Values estimated by a neural network for possibly hypothetical materials

With ML-r2SCAN+rVV10, we obtain for monoclinic MoO$_{2}$(10$\bar{1}$)/monoclinic TaSe$_{3}$(001) (remark: this method failed a lab check) an ideal work of separation (W$_{sep}$) of 0.34 J m⁻².
Calculations on cubic HfIr$_{3}$(110)/cubic Li(110) with ML-r2SCAN+rVV10 (remark: this method failed a lab check) yield an ideal work of separation (W$_{sep}$) of 3.29 J m⁻².
Calculations on monoclinic Y$_{2}$SiO$_{5}$(10$\bar{1}$)/trigonal TiTe$_{2}$(0001) with ML-r2SCAN+rVV10 (remark: this method failed a lab check) yield an ideal work of separation (W$_{sep}$) of 0.32 J m⁻².
Calculations on monoclinic Lu$_{2}$WO$_{6}$(101)/cubic KCl(100) with ML-r2SCAN+rVV10 (remark: this method failed a lab check) yield an ideal work of separation (W$_{sep}$) of 0.58 J m⁻².
Calculations on cubic Li(100)/cubic CuS$_{2}$(100) with ML-r2SCAN+rVV10 (remark: this method failed a lab check) yield an ideal work of separation (W$_{sep}$) of 3.20 J m⁻².
With ML-r2SCAN+rVV10, we obtain for Pm-3m NiAl(110) on Cc Ga2Se3(010) (remark: this method failed a lab check) an ideal work of separation (W$_{sep}$) of 0.98 J m⁻².
Calculations on hexagonal Si$_{3}$N$_{4}$(11$\bar{2}$0)/tetragonal Ca$_{2}$ZnN$_{2}$(001) with ML-r2SCAN+rVV10 (remark: this method failed a lab check) yield an ideal work of separation (W$_{sep}$) of 2.37 J m⁻².
Calculations on rhombohedral Ba$_{3}$P$_{2}$O$_{8}$(0001)/rhombohedral Bi$_{2}$Te$_{2}$Se(0001) with ML-r2SCAN+rVV10 (remark: this method failed a lab check) yield an ideal work of separation (W$_{sep}$) of 0.24 J m⁻².